Machine-learning estimates, not calculations

Fm-3m VN(100) on Fdd2 Sr3P4(110) | estimated r2SCAN+rVV10 (remark: this method failed a lab check: work of separation) | work of separation: 0.9 J/m²